Surrogate-model predictions

compound & method & remark & result \\
\hline
Pm-3m SrMg(100) on P42/mnm TaO2(100) & surrogate r2SCAN+rVV10 & - & work of separation (WoS) 1.6 J/m2 \\
cubic HfO$_{2}$(110) on AlF$_{3}$(10$\bar{1}$4) & surrogate r2SCAN+rVV10 & - & work of separation (WoS) 1.15 J/m2 \\
CaTiO$_{3}$(100) on cubic GaN(110) & surrogate r2SCAN+rVV10 & - & work of separation (WoS) 1.65 J/m2 \\
Os(0001)–diamond-type C(110) interface & surrogate r2SCAN+rVV10 & this method failed its lab check & interfacial cleavage energy 4.95 J/m2 \\
Ti$_{3}$SiC$_{2}$(0001) on BaCO$_{3}$(001) & surrogate r2SCAN+rVV10 & this method failed a lab check: work of separation & work of separation (WoS) 0.96 J/m2 \\
P63/mmc Pm(0001) on P-3m1 Mg3Nb6O11(10-10) & surrogate r2SCAN+rVV10 & this method failed a lab check: work of separation & work of separation (WoS) 2.58 J/m2 \\
CdO(100) on ZnWO$_{4}$(010) & surrogate r2SCAN+rVV10 & - & work of separation (WoS) 1.05 J/m2 \\
Pm-3m CuAu3(100) on R-3m LaCuO2(01-12) & surrogate r2SCAN+rVV10 & this method failed a lab check: work of separation & work of separation (WoS) 1.22 J/m2 \\
Cr$_{3}$C(010) on Na$_{3}$As(0001) & surrogate r2SCAN+rVV10 & this method failed a lab check: work of separation & work of separation (WoS) 1.63 J/m2 \\
Pm-3m ScPt3(100) on P63/mmc Mg(0001) & surrogate r2SCAN+rVV10 & - & work of separation (WoS) 3.84 J/m2 \\
Cu$_{3}$Au(111) on CuGaS$_{2}$(103) & surrogate r2SCAN+rVV10 & this method failed a lab check: work of separation & work of separation (WoS) 1.6 J/m2 \\
Ta$_{2}$C(01$\bar{1}$1) on Mo$_{2}$N(100) & surrogate r2SCAN+rVV10 & - & work of separation (WoS) 4.17 J/m2 \\
Ti(0001) on Cu$_{2}$SnTe$_{3}$(121) & surrogate r2SCAN+rVV10 & - & work of separation (WoS) 2.73 J/m2 \\
Fm-3m Yb(110) on F-43m ScPtSb(110) & surrogate r2SCAN+rVV10 & this method failed a lab check: work of separation & work of separation (WoS) 2.06 J/m2 \\
Im-3m Mo(100) on R-3 ZnPtF6(12-32) & surrogate r2SCAN+rVV10 & this method failed a lab check: work of separation & work of separation (WoS) 3.93 J/m2 \\
AlP(100) on Xe(100) & surrogate r2SCAN+rVV10 & - & work of separation (WoS) 0.18 J/m2 \\
NbAs(001) on HfGe$_{2}$(010) & surrogate r2SCAN+rVV10 & - & work of separation (WoS) 4.22 J/m2 \\
Cu$_{2}$HgGeS$_{4}$(110) on GaP(110) & surrogate r2SCAN+rVV10 & - & work of separation (WoS) 0.92 J/m2 \\
Fm-3m Ir(110) on Fm-3m LiBr(100) & surrogate r2SCAN+rVV10 & this method failed a lab check: work of separation & work of separation (WoS) 0.99 J/m2 \\
InGaZnO$_{4}$(11$\bar{2}$0) on Sr$_{3}$BiN(110) & surrogate r2SCAN+rVV10 & - & work of separation (WoS) 1.74 J/m2 \\
SrHg(110) on CuRhO$_{2}$(10$\bar{1}$4) & surrogate r2SCAN+rVV10 & this method failed a lab check: work of separation & work of separation (WoS) 3.13 J/m2 \\
ZnGa$_{2}$Se$_{4}$(001) on KF(100) & surrogate r2SCAN+rVV10 & - & work of separation (WoS) 0.63 J/m2 \\
PtSe$_{2}$(0001) on Ca$_{2}$Si(001) & surrogate r2SCAN+rVV10 & this method failed a lab check: work of separation & work of separation (WoS) 1.03 J/m2 \\
BaHBr(001) on BeO(10$\bar{1}$0) & surrogate r2SCAN+rVV10 & - & work of separation (WoS) 0.6 J/m2 \\